Rough figures, taken from calculations and perturbed at random.

Using approximate HSE06 hybrid DFT, we find that the binding energy (positive if they attract) (between neutral defects) for the vacancy-N pair (V_Ga–N_O) in β-gallium(III) oxide (remark: N_O–v_Ga can rearrange into a lower defect; v_Ga can rearrange into a lower defect) is 2.36 eV.
Next is the P-Hf pair (P_Ge–Hf_Ge) in α-quartz germania (P3_121, no. 152), where approximate HSE06 hybrid DFT puts the binding energy (positive if they attract) (between neutral defects) at 0.85 eV.
The table lists the approximate HSE06 hybrid DFT binding energy (positive if they attract) (between neutral defects) for an oxygen divacancy (V_O–V_O) in rutile titania (remark: sensitive to the host's soft mode) as -0.1 eV.
The approximate HSE06 hybrid DFT binding energy (positive if they attract) (between neutral defects) for the H-F pair (H_i–F_N) in gallium(III) nitride (GaN) is about 1.95 eV.
For the binding energy (positive if they attract) (between neutral defects) of Si on Sc's site next to Zr on Sc's site in cubic Sc2O3 (Ia-3), approximate HSE06 hybrid DFT yields about 0.87 eV.
We report the approximate HSE06 hybrid DFT binding energy (positive if they attract) (between neutral defects) for the F-Zr pair (F_i–Zr_Si) in alpha-quartz silicon dioxide (remark: Zr_Si–F_i can rearrange into a lower defect; F_i can rearrange into a lower defect) as about 0.77 eV.
Applied to an oxygen divacancy (V_O–V_O) in α-stannous oxide (P4/nmm, no. 129), approximate HSE06 hybrid DFT gives the binding energy (positive if they attract) (between neutral defects) as about 0.8 eV.
Within approximate HSE06 hybrid DFT, the binding energy (positive if they attract) (between neutral defects) for Hf on Zr's site next to Ti on Zr's site in monoclinic ZrO2 (P21/c) comes to 0.14 eV.
Method: approximate HSE06 hybrid DFT; property: binding energy (positive if they attract) (between neutral defects); structure: Al on Sn's site next to Ga on Sn's site in rutile SnO2 (P42/mnm) (remark: the host may rearrange around Al_Sn–Ga_Sn(0)); value: 0.83 eV.
The entry for the H-Se pair (H_i–Se_Si) in silicon (Si) records the approximate HSE06 hybrid DFT binding energy (positive if they attract) (between neutral defects) as 1.58 eV.
Evaluating the binding energy (positive if they attract) (between neutral defects) for the O-O pair (O_S–O_S) in 2H-tungsten disulphide (P6_3/mmc, no. 194) with approximate HSE06 hybrid DFT gives about 0.6 eV.
Result for the P-N pair (P_Si–N_C) in 4H-silicon carbide, approximate HSE06 hybrid DFT level, binding energy (positive if they attract) (between neutral defects): about 1.3 eV.
For reference, the approximate HSE06 hybrid DFT binding energy (positive if they attract) (between neutral defects) for Ge on Si's site next to a vacancy of O in α-quartz SiO2 (P3221) is about 1.3 eV.
Approximate HSE06 hybrid DFT | the Sr-Sr pair (Sr_Zr–Sr_Zr) in m-zirconium dioxide (remark: the host may rearrange around Sr_Zr–Sr_Zr(0); the host may rearrange around Sr_Zr(0)) | binding energy (positive if they attract) (between neutral defects) | about 1.8 eV
